# Approximate values from a learned model for known or invented materials (not first-principles results)

ML-r2SCAN+D3 run on amorphous Si32Te41Se27 (remark: a learned potential made the glass) finished: estimated gap without tail states = 1.65 eV
ML-r²SCAN run on amorphous Si50La41Ti9 oxynitride with 16% N (remark: a learned potential made the glass) finished: estimated gap with tail states = 2.87 eV
ML-HSE run on a-Te-Ge-Si-As (21 at.% Ge, 19 at.% Si and 9 at.% As, balance Te) (remark: a learned potential made the glass) finished: estimated gap without tail states = 1.46 eV
ML-r²SCAN run on amorphous Se57La25Mg18 oxide (remark: a learned potential made the glass) finished: estimated gap with tail states = 3.43 eV
ML-r2SCAN+D3 run on a-GeTe3 (remark: a learned potential made the glass) finished: estimated gap without tail states = 0.91 eV
ML-HSE run on amorphous Si90Ca10 oxynitride with 37% N (remark: a learned potential made the glass) finished: estimated gap with tail states = 4.44 eV
ML-r²SCAN run on amorphous aluminum magnesium tantalum oxide (Al0.88Mg0.09Ta0.03O1.485) (remark: a learned potential made the glass) finished: estimated gap with tail states = 4.06 eV
ML-HSE run on amorphous gallium lanthanum silicon oxide (Ga0.78La0.17Si0.05O1.525) (remark: a learned potential made the glass) finished: estimated gap with tail states = 4.53 eV